These calculated values have been blurred a little, so none is exact

Crystal, Space group, System, Method, Remark, Result
alpha-Al2O3, R-3c, Ge on Al's site next to Ge on Al's site, approximate HSE06 hybrid DFT, some electrons of Ge_Al–Ge_Al(-4) may be the host's own; some electrons of Ge_Al(-3) may be the host's own, binding energy (positive if they attract) (Ge_Al(-3) + Ge_Al(-1) → Ge_Al–Ge_Al(-4)) -0.24 eV
monoclinic HfO2, P21/c, interstitial F next to interstitial H, approximate HSE06 hybrid DFT, F_i–H_i can rearrange into a lower defect; F_i can rearrange into a lower defect, binding energy (positive if they attract) (Fermi level at mid-gap) 0.81 eV